Estimates from a network trained on simulations

Within ML-hybrid DFT (HSE06), a nitrogen-site vacancy (V$_\text{N}$) in Al$_2$In$_3$Ga$_3$N$_8$ in Pnnm (remark: further charges may be stable) is found to have a transition level above valence band (+1/0) of 2.2 eV.
CaMg3Mn2CuO9 in P-1 was studied in ML-r2SCAN, quasi-harmonic to first order, where its mean linear thermal expansion at 300 K by r2SCAN equals 9 10⁻⁶/K.
Within ML-DFT (r2SCAN), amorphous Ta42Si28Al21Sc9 oxide (remark: a learned potential made the glass) is found to have a formation energy of -3.0 eV/atom.
Within ML-DFT (r2SCAN), Ta3Zn7Cu2Ag4 in P4/mmm is found to have a bulk modulus of 135 GPa.
Be$_2$SiBiCu in P2$_1$/m was studied in ML-r2SCAN+rVV10, where its shear modulus equals 35 GPa.
AlN/Mg0.1875Zn0.8125O on ZnO(0001) was studied in ML-HSE06 with spin–orbit coupling (remark: this method failed a lab check), where its electron barrier from the first layer into the second equals -1.4 eV.
monolayer ZrS2 on Ir(110) was studied in ML-r2SCAN+rVV10 with HSE06 band edges (remark: this method failed a lab check), where its electron barrier equals 0.7 eV.
Mg$_7$Al$_{22}$O$_{40}$ in Cm was studied in ML-DFT (r2SCAN), where its hole mass equals 9 m_e.